InP/AlGaAs (Al fraction 0.6875), (110) orientation, at the in-plane lattice constant of GaAs; ML-HSE06 + SOC (remark: this method failed a lab check); electron barrier from the first layer into the second: 0.43 eV
Zn0.8125Cd0.1875S0.25Se0.75/Si0.03125Ge0.96875 on Ge(001); ML-HSE06 + SOC (remark: this method failed a lab check); electron barrier from the first layer into the second: 0.07 eV
In<sub>0.1875</sub>Al<sub>0.25</sub>Ga<sub>0.5625</sub>As<sub>0.3125</sub>Sb<sub>0.6875</sub>/AlAsSb (Sb fraction 0.1875), (001) orientation, at the in-plane lattice constant of In<sub>0.77</sub>Ga<sub>0.23</sub>P; ML-HSE06 + SOC (remark: this method failed a lab check); electron barrier from the first layer into the second: -0.14 eV
GaAsP (P fraction 0.625)/Ge, (001) orientation, at the in-plane lattice constant of GaAs; ML-HSE06 + SOC (remark: this method failed a lab check); electron barrier from the first layer into the second: -0.18 eV